Machine-learning estimates, not calculations

{"compound": "CuAu (101) bonded to N-terminated TaN (10−12) (tungsten carbide type)", "method": "estimated r2SCAN+rVV10", "remark": "this method has passed no lab check, and failed one on pairs that react", "work of separation [J/m²]": 1.52}
{"compound": "NdTe (100) covered by RuO2 (100)", "method": "estimated r2SCAN+rVV10", "work of separation [J/m²]": 2.5}